ML estimates for real and hypothetical materials (not calculations).

We ran ML-r2SCAN meta-GGA on the (2 1 0) face of Th$_5$Si$_4$ (Pnma) and found that its surface energy per unit area is 1.30 J/m2.
We ran ML-r2SCAN+rVV10 on the (1 1 0) face of MgLiNaSiS$_4$ (Pc) and found that its surface energy per unit area is 0.49 J/m2.
When the (0 0 1) face of NiFe$_2$Cr (I4/mmm) is calculated with ML-r2SCAN meta-GGA, the surface energy per unit area is 2.53 J/m2.
When the (2 0 1) face of BiTbCaSrO$_6$ (P2$_1$) is calculated with ML-r2SCAN+rVV10, the surface energy per unit area is 1.38 J/m2.
When the (1 1 1) face of CsPbC$_2$O$_6$ (C2/c) is calculated with ML-r2SCAN meta-GGA, the surface energy per unit area is 0.18 J/m2.
We ran ML-r2SCAN meta-GGA on the (2 1 1) face of AuPdYSi$_2$ (I-4m2) and found that its surface energy per unit area is 1.33 J/m2.
When the (0 1 0) face of La$_3$Si$_2$Mo$_2$Pt (Imm2) is calculated with ML-r2SCAN meta-GGA, the surface energy per unit area is 0.80 J/m2.
When the (01-12) surface of Fe8O (R-3) is calculated with ML-r2SCAN meta-GGA, the surface energy per unit area is 2.14 J/m2.
We ran ML-r2SCAN meta-GGA on the (1 0 1) face of MgCu$_4$As$_6$Pd$_4$Au (P4/mmm) and found that its surface energy per unit area is 0.70 J/m2.
When the (0 0 1) face of sodium bismuth sulfide (C2/c) is calculated with ML-r2SCAN meta-GGA, the surface energy per unit area is 0.27 J/m2.
We ran ML-r2SCAN meta-GGA on the (211) surface of Gd4IrFe12 (Im-3m) and found that its surface energy per unit area is 1.74 J/m2.
When the (1 0 0) face of BaAs$_2$O$_6$ (Pbam) is calculated with ML-r2SCAN+rVV10, the surface energy per unit area is 0.81 J/m2.